Q: What does ML-r²SCAN give for Zr3TaRh4 [Amm2]?
A: The G is 50 GPa.